Machine-learning estimates, not calculations

crystal & symmetry & case & method & remark & result \\
\hline
cubic diamond (C) & - & B-Pd pair (BC–PdC) & ML-HSE & shallow levels aren't counted & (−3/−2) CTL above the VBM 5.23 eV \\
wurtzite AlN & - & Sb-Mn pair ($\mathrm{Sb_{Al}}$–$\mathrm{Mn_{i}}$) & surrogate HSE & shallow levels aren't counted & (0/+1) CTL above the VBM 3.6 eV \\
corundum Al$_{2}$O$_{3}$ & R$\bar{3}$c, No. 167 & diffusion of the $\mathrm{Nb_{Al}}$-$\mathrm{Vac_{Al}}$ complex, -1 charge state & ML-estimated HSE & - & migration barrier 2.72 eV \\
cubic CaF$_{2}$ & - & As-Cd pair (AsF–CdCa) & ML-estimated HSE & shallow levels aren't counted & acceptor ionization energy (−1/0) 4.87 eV \\
BN & F-43m & Y migration by the interstitial mechanism, zinc-blende, charge +3 & ML-r²SCAN & - & migration barrier 2.53 eV \\
N$_{2}$OSi$_{2}$ & Cmc2$_{1}$, No. 36 & F-W pair (FO–WSi) & surrogate HSE & - & binding energy E$_{b}$ ($\mathrm{F_{O}}^{+1}$ + $\mathrm{W_{Si}}^{+1}$ → ($\mathrm{F_{O}}$–$\mathrm{W_{Si}}$)$^{+2}$, energy cost of separating the pair) -0.26 eV \\
monoclinic HfO$_{2}$ & - & N atom occupying an O lattice site adjacent to a vanadium interstitial & estimated HSE & - & binding energy E$_{b}$ (neutral pair from neutral constituents, energy cost of separating the pair) 3.19 eV \\
3C-SiC & F-43m & B on C's site next to interstitial Cu & ML-estimated HSE & shallow levels aren't counted & donor ionization energy (0/+1) 1.92 eV \\
tetragonal O$_{2}$Zr & P4$_{2}$/nmc, No. 137 & $\mathrm{Hf_{i}}$ migration, +2 charge state & surrogate r²SCAN & - & migration barrier 2.17 eV \\
rhombohedral FOY & R$\bar{3}$m, No. 166 & $\mathrm{Ta_{i}}$ migration, +2 charge state & estimated r²SCAN & - & migration barrier 1.79 eV \\
c-In$_{2}$O$_{3}$ & - & Ca-Li pair (CaIn–LiIn) & ML-predicted HSE & - & binding energy E$_{b}$ (neutral pair from neutral constituents, energy cost of separating the pair) 1.32 eV \\
β-Si3N4 & P63/m & Ta on Si's site next to Ta on Si's site & ML-estimated HSE & shallow levels aren't counted & (0/+1) CTL above the VBM 3.3 eV \\
rock-salt CTa & Fm$\bar{3}$m, No. 225 & diffusion of the $\mathrm{Te_{Ta}}$-$\mathrm{Vac_{Ta}}$ complex & ML-r²SCAN & - & migration barrier 5.05 eV \\
MgO & Fm-3m & Be on Mg's site next to interstitial K & estimated HSE & shallow levels aren't counted & (−1/0) CTL below the CBM 0.11 eV \\
O$_{4}$SiZr & I4$_{1}$/amd, No. 141 & Be-F pair ($\mathrm{Be_{i}}$–$\mathrm{F_{i}}$) & ML-HSE & - & binding energy E$_{b}$ ($\mathrm{Be_{i}}^{0}$ + $\mathrm{F_{i}}^{-1}$ → ($\mathrm{Be_{i}}$–$\mathrm{F_{i}}$)$^{-1}$, energy cost of separating the pair) 0.42 eV \\
diamond-cubic Si & Fd$\bar{3}$m, No. 227 & $\mathrm{Ga_{i}}$ migration, +3 charge state & ML-predicted r²SCAN & - & migration barrier 0.95 eV \\
zinc-blende InP & F$\bar{4}$3m, No. 216 & B-vacancy pair (BIn–VIn) & surrogate HSE & shallow levels aren't counted & (0/+1) CTL above the VBM 0.22 eV \\
CuAu-I ordered In$_{0.5}$Ga$_{0.5}$As & P$\bar{4}$m2, No. 115 & Cu-vacancy pair (CuIn–VAs), an ordered alloy & surrogate HSE & shallow levels aren't counted & acceptor ionization energy (−1/0) 0.15 eV \\
diamond-cubic Ge & - & Te-Cu pair ($\mathrm{Te_{Ge}}$–$\mathrm{Cu_{i}}$) & surrogate HSE & - & binding energy E$_{b}$ (E$_{F}$ = E$_{v}$ + E$_{g}$/2, energy cost of separating the pair) -0.57 eV \\
InGaZnO4 & P2/m & Mn on Zn's site next to Zn on Ga's site, an ordered alloy & ML-estimated HSE & - & binding energy E$_{b}$ (neutral pair from neutral constituents, energy cost of separating the pair) 1.06 eV \\
zinc-blende SeZn & - & Ga-Hf pair (GaSe–HfZn) & ML-estimated HSE & shallow levels aren't counted & (0/+1) CTL above the VBM 2.34 eV \\
α-quartz SiO2 & P3221 & N on O's site next to Sb on Si's site & ML-estimated HSE & shallow levels aren't counted & (−2/0) CTL below the CBM 1.48 eV \\
fluorite-type CoSi$_{2}$ & Fm$\bar{3}$m, No. 225 & diffusion of the $\mathrm{Mo_{Si}}$-$\mathrm{Vac_{Si}}$ complex & ML-predicted r²SCAN & - & migration barrier 2.15 eV \\
tetragonal O$_{3}$SrTi & - & Cu-Sn pair (CuTi–SnSr) & ML-HSE & - & binding energy E$_{b}$ ($\mathrm{Cu_{Ti}}^{-1}$ + $\mathrm{Sn_{Sr}}^{+2}$ → ($\mathrm{Cu_{Ti}}$–$\mathrm{Sn_{Sr}}$)$^{+1}$, energy cost of separating the pair) 0.4 eV \\